Machine-learning estimates, not calculations

{"compound": "Sc2Se3(001) with an Ag(100) overlayer", "method": "ML-r2SCAN+rVV10", "remark": "this method failed a lab check: work of separation", "work of separation [J/m²]": 0.9}
{"compound": "P3121 GeO2(10-11) on C2/c LuNbO4(010)", "method": "ML-r2SCAN+rVV10", "work of separation [J/m²]": 1.3}
{"compound": "MgGeO3(11-1) with a CdF2(111) overlayer", "method": "ML-r2SCAN+rVV10", "work of separation [J/m²]": 1.2}
{"compound": "Pm-3m ThRh3(110) on F-43m ZnS(100)", "method": "ML-r2SCAN+rVV10", "remark": "this method failed a lab check: work of separation", "work of separation [J/m²]": 2.2}